## Cu$_{9}$Ti$_{2}$O$_{6}$(B$_{2}$O$_{5}$)$_{2}$(BO$_{3}$)$_{2}$ (P$\bar{1}$, triclinic)
ML-r2SCAN+U results
largest spin magnetic moment in an atom-centered sphere: 0.7 μB

## Y$_{4}$Nb$_{2}$Fe$_{3}$Co (P$\bar{3}$, trigonal)
ML-r2SCAN results
largest spin magnetic moment in an atom-centered sphere: 2.2 μB